ML-r²SCAN predicts that a-SiO2/a-HfO2 (oxide layer: 75% W + 25% Cs) (remark: a learned potential made the glass; this method failed a lab check; the HfO2 is largely crystalline) has a threshold shift of -0.861 V.